A fitted model's guesses for materials that may not exist (not calculations).

compound, symmetry, theory, ionization energy [eV]
Cd₃LaAs₃(211), I4̄, ML-DFT (r2SCAN), 4.50